Estimated by a model fitted to DFT

With ML-r²SCAN+rVV10, we obtain for CsCl-type TbZn(100) covered by cubic LaRu2(100) an ideal work of separation of 3.56 J m-2. Calculations on Pm-3m BaSnO3(110) on P63/mmc InGaO3(0001) with ML-r²SCAN+rVV10 yield an ideal work of separation of 1.91 J m-2. With ML-r²SCAN+rVV10, we obtain for La(111) on KBr(110) (rock salt structure) (remark: this method failed a lab check: a work of adhesion's change between two substrates) an ideal work of separation of 0.54 J m-2. With ML-r²SCAN+rVV10, we obtain for stannite Ag2ZnSnS4(001) covered by cubic LaH2(110) (remark: this method failed a lab check: work of separation) an ideal work of separation of 1.48 J m-2. Calculations on R-3m PdCoO2(0001) on I41/amd LuPO4(110) with ML-r²SCAN+rVV10 (remark: this method failed a lab check: work of separation) yield an ideal work of separation of 1.66 J m-2. With ML-r²SCAN+rVV10, we obtain for rhombohedral AgScO2(0001) covered by rhombohedral Sb2Te2Se(0001) an ideal work of separation of 0.93 J m-2. With ML-r²SCAN+rVV10, we obtain for cubic Li2S(110) covered by orthorhombic CoGe2(110) (remark: this method failed a lab check: work of separation) an ideal work of separation of 0.93 J m-2. With ML-r²SCAN+rVV10, we obtain for β-TeO3(0001) covered by orthorhombic BaCu2Se2(001) an ideal work of separation of 2.49 J m-2.